Estimated by a model fitted to DFT

[ML-predicted r2SCAN+rVV10] orthorhombic CuTe(001) deposited on trigonal SnS2(0001) (remark: this method failed a lab check: work of separation): W_sep = 0.27 J m⁻²
[ML-predicted r2SCAN+rVV10] cubic FeSi(110) deposited on orthorhombic ThSe2(101): W_sep = 1.15 J m⁻²
[ML-predicted r2SCAN+rVV10] cubic ScRh3(111) deposited on cubic Nb(111): W_sep = 4.46 J m⁻²
[ML-predicted r2SCAN+rVV10] tetragonal RuO2(101) deposited on orthorhombic GdAlO3(110) (remark: this method failed a lab check: work of separation): W_sep = 2.1 J m⁻²
[ML-predicted r2SCAN+rVV10] orthorhombic Ti2Se(100) deposited on rhombohedral PdCoO2(01-12): W_sep = 3.03 J m⁻²
[ML-predicted r2SCAN+rVV10] tetragonal Nb5Si3(101) deposited on tetragonal Sr4P2O(101) (remark: this method failed a lab check: work of separation): W_sep = 1.59 J m⁻²
[ML-predicted r2SCAN+rVV10] Fm-3m TiN(100) on Pm-3m TmTl(100): W_sep = 2.02 J m⁻²
[ML-predicted r2SCAN+rVV10] cubic Rh(111) deposited on tetragonal TaMoN(001): W_sep = 3 J m⁻²
[ML-predicted r2SCAN+rVV10] Tl(0001) on CaMoO4(001) (scheelite structure) (remark: this method failed a lab check: a work of adhesion's change between two substrates): W_sep = 0.4 J m⁻²
[ML-predicted r2SCAN+rVV10] orthorhombic CaTi2O4(001) deposited on cubic YSe(100): W_sep = 1 J m⁻²
[ML-predicted r2SCAN+rVV10] cubic NbRh3(111) deposited on cubic Mg2Sn(111) (remark: this method failed a lab check: work of separation): W_sep = 2.53 J m⁻²
[ML-predicted r2SCAN+rVV10] cubic Ta(110) deposited on tetragonal PdS(101) (remark: this method failed a lab check: work of separation): W_sep = 3.97 J m⁻²
[ML-predicted r2SCAN+rVV10] tetragonal CuMnAs(100) deposited on monoclinic Ba2ZnO3(010) (remark: this method failed a lab check: work of separation): W_sep = 0.7 J m⁻²
[ML-predicted r2SCAN+rVV10] cubic MgPd(110) deposited on cubic InAs(100) (remark: this method failed a lab check: work of separation): W_sep = 1.84 J m⁻²
[ML-predicted r2SCAN+rVV10] AgMg(110) on LiTaO3(10−10) (lithium niobate structure) (remark: this method failed a lab check: a work of adhesion's change between two substrates): W_sep = 0.94 J m⁻²
[ML-predicted r2SCAN+rVV10] monoclinic TaAs2(20-1) deposited on tetragonal InGaAs2(100) [zincblende (110)] (remark: this method failed a lab check: work of separation): W_sep = 1.02 J m⁻²
[ML-predicted r2SCAN+rVV10] cubic SiC2N4(111) deposited on hexagonal Na3P(0001): W_sep = 1.2 J m⁻²
[ML-predicted r2SCAN+rVV10] hexagonal RhTe(10-11) deposited on cubic ZrN(100): W_sep = 2.39 J m⁻²
[ML-predicted r2SCAN+rVV10] monoclinic NdS2(010) deposited on tetragonal Sr3Ti2O7(001): W_sep = 0.78 J m⁻²
[ML-predicted r2SCAN+rVV10] tetragonal Mo2N(001) deposited on orthorhombic CaAg(111): W_sep = 1.89 J m⁻²
[ML-predicted r2SCAN+rVV10] cubic LaRu2(110) deposited on cubic CdSe(110) (remark: this method failed a lab check: work of separation): W_sep = 1.75 J m⁻²
[ML-predicted r2SCAN+rVV10] tetragonal Y2BiO2(101) deposited on cubic Rh(110): W_sep = 2.48 J m⁻²
[ML-predicted r2SCAN+rVV10] cubic BeTe(110) deposited on hexagonal CaP(10-10): W_sep = 0.9 J m⁻²
[ML-predicted r2SCAN+rVV10] tetragonal V8N(100) deposited on TiSi2(010) [Fddd]: W_sep = 4.38 J m⁻²
[ML-predicted r2SCAN+rVV10] tetragonal MnPd(110) deposited on hexagonal Er(0001): W_sep = 3.2 J m⁻²
[ML-predicted r2SCAN+rVV10] cubic Ir(110) deposited on hexagonal BaAgP(0001) (remark: this method failed a lab check: work of separation): W_sep = 1.39 J m⁻²
[ML-predicted r2SCAN+rVV10] rhombohedral Ba2BiSbO6(10-14) deposited on cubic BaF2(110): W_sep = 0.62 J m⁻²
[ML-predicted r2SCAN+rVV10] cubic Cu(111) deposited on orthorhombic Ca3VN3(001) (remark: this method failed a lab check: work of separation): W_sep = 1.89 J m⁻²
[ML-predicted r2SCAN+rVV10] Pm-3m FeRh(100) on Fm-3m SnF3(100) (remark: this method failed a lab check: work of separation): W_sep = 1.96 J m⁻²
[ML-predicted r2SCAN+rVV10] Fm-3m HfC(100) on I-42d AgAlTe2(101) (remark: this method failed a lab check: work of separation): W_sep = 1.02 J m⁻²
[ML-predicted r2SCAN+rVV10] orthorhombic Cu2ZnSiS4(010) deposited on hexagonal Zr2N2S(0001): W_sep = 1.09 J m⁻²
[ML-predicted r2SCAN+rVV10] Fm-3m GeTe(110) on F-43m Li2AgSb(110): W_sep = 0.63 J m⁻²